Properties predicted by machine learning for materials that may not exist.

ML-r2SCAN+rVV10 with HSE06 band edges run on P-4m2 AlInP2(100) [zincblende (110)] on Fm-3m NaI(110) finished: valence offset (film less substrate) = 1.4 eV
ML-r2SCAN+rVV10 with HSE06 band edges run on Cmcm DyCl3(001) on Fm-3m MnS(100) (remark: 4f levels left out) finished: valence offset (film less substrate) = -3.5 eV
ML-r2SCAN+rVV10 with HSE06 band edges run on orthorhombic ScAlN2 (110) [wurtzite (10-10)] on an orthorhombic SiS2 (010) substrate finished: valence offset (film less substrate) = 1.9 eV
ML-r2SCAN+rVV10 with HSE06 band edges run on rhombohedral Fe2O3 (10-11) on an orthorhombic BiVO4 (010) substrate finished: valence offset (film less substrate) = 0.7 eV
ML-r2SCAN+rVV10 with HSE06 band edges run on tetragonal HfSiO4 (101) on a cubic CaTe (100) substrate finished: valence offset (film less substrate) = -3.8 eV
ML-r2SCAN+rVV10 with HSE06 band edges run on C2/c Ta2O5(111) on Pnma LaYO3(100) finished: valence offset (film less substrate) = -0.4 eV
ML-r2SCAN+rVV10 with HSE06 band edges run on Fd-3m Ge(100) on C2/m SrBi2O4(100) finished: valence offset (film less substrate) = 2.8 eV
ML-r2SCAN+rVV10 with HSE06 band edges run on P63mc BeO(10-10) on P4/nmm LaCuOS(001) finished: valence offset (film less substrate) = -3.9 eV
ML-r2SCAN+rVV10 with HSE06 band edges run on R-3m KPrS2(10-14) on P-6m2 InSe(0001) (remark: 4f levels left out) finished: valence offset (film less substrate) = 0.2 eV
ML-r2SCAN+rVV10 with HSE06 band edges run on cubic SrCl2 (111) on an orthorhombic GeSe (100) substrate finished: valence offset (film less substrate) = -3.1 eV
ML-r2SCAN+rVV10 with HSE06 band edges run on monoclinic As2Te3 (001) on a hexagonal SrIn2P2 (0001) substrate finished: valence offset (film less substrate) = -0.2 eV
ML-r2SCAN+rVV10 with HSE06 band edges run on orthorhombic Ag2SiO3 (001) on a cubic In2O3 (100) substrate finished: valence offset (film less substrate) = 1.2 eV